Crystal	Symmetry	System	Method	Remark	Result
Pt on SiGe(001)	-	-	ML-r2SCAN with HSE06 band edges	this method failed a lab check	n-SBH 0.82 eV
Zn3AlAs3	C2221	-	ML-DFT-HSE06	-	estimated bandgap 1.05 eV
MgAu2In	Pm	-	ML-DFT-r2SCAN	-	rigidity modulus 22.4 GPa
Ta₃Co₂Pd₄	I4/mmm	-	ML-DFT-r2SCAN	-	bulk modulus B 213 GPa
Ti-terminated Ti₂SnC (0001) covered by Fe (110)	-	-	ML-r2SCAN+rVV10	this method failed a lab check	W_sep 4.76 J/m2
KBaLuTi₃O₉	P2₁/c	-	ML-DFT-r2SCAN	-	effective hole mass 8.1 m_e
ScO(CrO3)·H2O	P-1	-	ML-r2SCAN+U+rVV10 and HSE06	-	ε(0) 10.3
crystalline Hf₃TaC₄ on ZrO₂, with 4.5 interfacial O atoms per nm²	-	-	ML-DFT-r2SCAN	a learned potential made the glass; this method failed a lab check	effective work function (EWF) 3.50 eV
R-3m B6As(10-11) on 4H SiC(11-20)	-	-	ML-r2SCAN+rVV10 with HSE06 band edges	-	valence band lineup (film measured from the substrate) -0.06 eV
NaY₂Sc₄P₇	P6₃/mmc	(0001) surface	ML-DFT-r2SCAN	-	surface energy σ 0.56 J/m2
P6/mmm VB₂ (10-12)/P6₃/mmc Mg (0001), lattice match 4	-	-	ML-r2SCAN+rVV10	this method failed a lab check	W_sep 2.58 J/m2
In (001) contact to single-layer ZrNCl	-	-	ML-r2SCAN+rVV10	-	energy per unit area to separate the interface into unrelaxed slabs 0.29 J/m2